Machine-learning estimates for real and hypothetical materials:

[ML-HSE06] Cs3InPb4 (0 0 1) surface (Pmmn, orthorhombic), from the bulk band edges: ionisation energy = 2.24 eV
[ML-r²SCAN] As3I7 (1 0 0) surface (P21/c, monoclinic): ionisation energy = 6.19 eV